# Estimates from a network trained on simulations for materials that may not exist

With ML-r2SCAN, we obtain for RbGdW₂O₈ (Pmma, No. 51) a polaronic hole mass of 11 m₀.

Calculations on Ca₂Mg₂P₂O (I4/mmm, No. 139) with ML-r2SCAN yield a polaronic hole mass of 0.8 m₀.

Calculations on TlInS₃ (P1, No. 1) with ML-r2SCAN yield a polaronic hole mass of 2.2 m₀.

With ML-r2SCAN+rVV10 and r2SCAN, we obtain for Rb₂CuSnSe₂O₂ (Fmm2, No. 42) a polaronic hole mass of 5 m₀.

With ML-r2SCAN, we obtain for Lu₃O₃(PO₄) (R3m, No. 160) a polaronic hole mass of 14 m₀.

Calculations on MgCdCa₂S₄ (I4̄2m, No. 121) with ML-r2SCAN+rVV10 and r2SCAN yield a polaronic hole mass of 2.2 m₀.

With ML-r2SCAN, we obtain for AgAuS4 (P2/c) a polaronic hole mass of 0.6 m₀.

With ML-r2SCAN, we obtain for B₃C₁₀N₃ (I4̄, No. 82) a polaronic hole mass of 0.7 m₀.